All values below are estimates from a machine-learned model of what the named method would give, not calculations or measurements. Some random noise has been added.

The ML-DFT-r2SCAN number for the separation energy per unit area (after relaxation, impurity kept on the side that minimizes the energy) of Pt(111) deposited over a sheet density of 1.0e15 sulfur atoms per cm² on CeO2(111) (remark: not checked against measurements) is 0.3 J m-2.
The short answer is that the ML-DFT-HSE06 total neutral-cluster binding energy for the vacancy-dopant cluster ZnN3V in diamond cubic Si (Fd-3m) is 9.01 eV.
Our ML-DFT-HSE06 estimate of the E_bind (neutral defects, positive if bound) for an Au–Pd defect pair (Au(Si)–Pd(Ge)) in zinc-blende SiGe (an ordered alloy) is 0.99 eV.
Note that the ML-DFT-HSE06 total cluster binding energy for the vacancy-dopant cluster BeBi3V in Ge (remark: all defects neutral) is 5.6 eV.
ML-r2SCAN+rVV10 predicts the work of separation (relaxed separated slabs minus the joined interface, per unit area, with the impurity on its preferred side) for the Pd(001)/bixbyite-structured In2O3(110) boundary decorated with 1.00 ML of fluorine (remark: this method failed a lab check: a work of adhesion's change between two substrates) to be 1.3 J m-2.
The ML-r2SCAN+rVV10 result for the relaxed adhesion energy (work per area to split the interface, minimized over which surface keeps the impurity) of the TiAl(101)/IrO2(100) stack with chromium at 12.7 atoms per nm² between the layers (remark: this method has passed no lab check, and failed one on pairs that react) is 3.18 J m-2.
Q: What is the ML-r2SCAN+rVV10 relaxed separation energy per unit area for B-terminated VB2(0001) coated with Al3Sc(111), with 4.3 atoms of hydrogen per square nanometre at the boundary (remark: this method has passed no lab check, and failed one on pairs that react)? A: about 2.7 J m-2.
